Properties predicted by machine learning for possibly hypothetical materials (not simulated directly).

ML-r2SCAN+rVV10 gives the (1 1 0) facet of Cd2CO3 in No. 12 (from the bulk band edges) an E_vac − E_VBM of 5.39 eV.